ML estimates for known or invented materials.

compound, functional, remark, predicted Tauc gap [eV]
amorphous Si₀.₄₁Ba₀.₃₆Zn₀.₂₃O₁.₄₁, ML-r2SCAN with HSE06's shift, a learned potential made the glass; this method failed a lab check, 4.70
"amorphous ZrSiBaLaOxNy (Zr:Si:Ba:La = 57:20:14:9, O:N = 58:42)", ML-r2SCAN with HSE06's shift, a learned potential made the glass; this method failed a lab check, 3.39
"amorphous SiCaOxNy (Si:Ca = 92:8, O:N = 86:14)", ML-r2SCAN with HSE06's shift, a learned potential made the glass; this method failed a lab check, 6.08
amorphous Nb₀.₆₇Ti₀.₁₈Ta₀.₁₅O₂.₄₁, ML-r2SCAN with HSE06's shift, a learned potential made the glass; this method failed a lab check, 4.15
amorphous In₀.₇₆W₀.₁₈Sn₀.₀₆O₁.₈, ML-r2SCAN with HSE06's shift, a learned potential made the glass; this method failed a lab check, 3.13
amorphous Ta₀.₆₉Hf₀.₂Ti₀.₁₁O₂.₃₄₅, ML-r2SCAN with HSE06's shift, a learned potential made the glass; this method failed a lab check, 4.53
amorphous La54Al26Ta20 oxide, ML-r2SCAN with HSE06's shift, a learned potential made the glass; this method failed a lab check, 5.27
amorphous Sb37Se63, ML-r2SCAN with HSE06's shift, a learned potential made the glass; this method failed a lab check, 1.35
amorphous Sn₀.₇W₀.₂₁Al₀.₀₉O₂.₁₆₅, ML-r2SCAN with HSE06's shift, a learned potential made the glass; this method failed a lab check, 3.39
amorphous Ti₀.₁₃Te₀.₈₂Se₀.₀₅, ML-r2SCAN with HSE06's shift, a learned potential made the glass; this method failed a lab check, 0.66
amorphous Ni93W7 oxide, ML-r2SCAN with HSE06's shift, a learned potential made the glass; this method failed a lab check, 3.88
amorphous B₀.₆₅Y₀.₂₈Al₀.₀₇O₁.₅, ML-r2SCAN with HSE06's shift, a learned potential made the glass; this method failed a lab check, 6.69
amorphous La₀.₅₄B₀.₃₅Ca₀.₁₁O₁.₄₄₅, ML-r2SCAN with HSE06's shift, a learned potential made the glass; this method failed a lab check, 5.65
amorphous Ge₀.₅₇Se₀.₃S₀.₁₃, ML-r2SCAN with HSE06's shift, a learned potential made the glass; this method failed a lab check, 0.63
amorphous Hf49Te29Zr14La8 oxide, ML-r2SCAN with HSE06's shift, a learned potential made the glass; this method failed a lab check, 4.11
amorphous Si14Se76Te10, ML-r2SCAN with HSE06's shift, a learned potential made the glass; this method failed a lab check, 1.35
amorphous Ga23Se29Ba48, ML-r2SCAN with HSE06's shift, a learned potential made the glass; this method failed a lab check, 1.95
amorphous Al73Si21B6 oxide, ML-r2SCAN with HSE06's shift, a learned potential made the glass; this method failed a lab check, 5.96
amorphous In53W22Sn13Zn12 oxide, ML-r2SCAN with HSE06's shift, a learned potential made the glass; this method failed a lab check, 3.34
amorphous Ge92Y8 oxynitride with 29% N, ML-r2SCAN with HSE06's shift, a learned potential made the glass; this method failed a lab check, 3.62
"amorphous AlSiOxNy (Al:Si = 57:43, O:N = 53:47)", ML-r2SCAN with HSE06's shift, a learned potential made the glass; this method failed a lab check, 4.94
"amorphous SiAlOxNy (Si:Al = 69:31, O:N = 58:42)", ML-r2SCAN with HSE06's shift, a learned potential made the glass; this method failed a lab check, 5.32
amorphous Ti₀.₆₆Ca₀.₂₅Se₀.₀₉, ML-r2SCAN with HSE06's shift, a learned potential made the glass; this method failed a lab check, 2.52
amorphous Hf₀.₄₂Ta₀.₄Y₀.₁₈O₂.₁₁, ML-r2SCAN with HSE06's shift, a learned potential made the glass; this method failed a lab check, 4.94
amorphous Ta91La9 oxynitride with 50% N, ML-r2SCAN with HSE06's shift, a learned potential made the glass; this method failed a lab check, 3.20
"amorphous MgZrOxNy (Mg:Zr = 52:48, O:N = 55:45)", ML-r2SCAN with HSE06's shift, a learned potential made the glass; this method failed a lab check, 3.30
amorphous Ti₀.₄₄Ba₀.₃₅Zr₀.₁₃La₀.₀₈O₁.₆₁, ML-r2SCAN with HSE06's shift, a learned potential made the glass; this method failed a lab check, 4.67
amorphous Ge₀.₁₂P₀.₂₈Te₀.₃₃Se₀.₂₇, ML-r2SCAN with HSE06's shift, a learned potential made the glass; this method failed a lab check, 0.90
amorphous Si19Sb4Te77, ML-r2SCAN with HSE06's shift, a learned potential made the glass; this method failed a lab check, 0.86
amorphous Ta₀.₉₂Zn₀.₀₈O₂.₃₈, ML-r2SCAN with HSE06's shift, a learned potential made the glass; this method failed a lab check, 4.66
amorphous Si13Te77Se10, ML-r2SCAN with HSE06's shift, a learned potential made the glass; this method failed a lab check, 0.71
Ag₀.₇₇Al₀.₁₄Sr₀.₀₉ glass, ML-r2SCAN with HSE06's shift, a learned potential made the glass; this method failed a lab check, 2.14